Q: What does ML-r²SCAN+rVV10 give for a-Ge-Zr-As (28 at.% Zr and 25 at.% As, balance Ge) (remark: a learned potential made the glass)?
A: The formation energy relative to the pure elements is -0.3 eV atom⁻¹.

Task: estimate the ML-r²SCAN and r²SCAN+rVV10 result for NaI (space group P63mc).
Answer: ε∞ 2.7

Q: What does ML-r²SCAN+rVV10 give for a (100)-oriented orthorhombic NaTbZnSe3 surface (space group Cmcm) (remark: 4f levels left out)?
A: The ionisation energy is 5.6 eV.

Q: What does ML-r²SCAN give for crystalline MoC on amorphous ZrO2 (remark: a learned potential made the glass; this method failed a lab check)?
A: The WF_eff is 4.0 eV.